Estimates, from a fitted model

# ML-estimated band gap [electron-volts]; ML-estimated formation energy [eV/atom]; ML-estimated melting point [K]
K2AlO3 4.9 -2.47 1414
Ga0.95Al0.05N 3.4 -0.77 2200
NaSc0.8Y0.2Se2O6 5.4 -1.96 1098
ScAgTe2 0.79 -0.92 1322
SrB4Sb2O10 4.0 -2.41 1038
Mn0.9Hg0.1Se [F-43m] 2.3 -0.76 1388
NSe4Br2 1.8 0.10 414
Rb3Zr2As5S18 2.2 -0.73 895
Y10Bi8O27 2.9 -2.64 1669
KAs0.8P0.2S2 [P1, triclinic] 2.4 -0.76 735
In2Bi3ClO7 2.9 -1.50 1391
RbW2O6 [R-3m, rhombohedral] 2.4 -2.25 1569
Tm0.62Eu1.38O3 4.1 -3.66 2457
NaPb2Br5 3.4 -1.16 695
InGaSeS2 2.5 -0.83 1190
CoAs4.44H9C3N1.56 2.2 0.04 507
AsBa2S5Sb [P2_1, monoclinic] 2.0 -1.25 1110
Cs3Ru6C54 2.4 0.13 1905
GaI5Sr 2.9 -1.15 691
Nb2Zn2Hg2O9 3.2 -1.95 1262
Sc3TmS6 1.9 -2.21 1774
Na2EuAsSeO8 3.0 -1.97 1165
Rb2Ti0.99Ga0.01I5.99 0.9 -1.25 753
Ba0.3Sr0.7Br2 6.1 -2.50 1010
Sb1.9As0.1Se3 1.1 -0.25 826
SbMnIO5 2.5 -1.41 1238
K2TiCuTe4 1.0 -0.82 962
Ge0.96Sn0.04S 1.5 -0.35 848
KSi2As3 1.3 -0.36 1083
Sr3Bi6O10F 2.8 -1.92 1346
Cs2AgBi0.2Sb0.8Br6 2.1 -1.23 803
Tm2ZnO4 4.7 -3.33 2159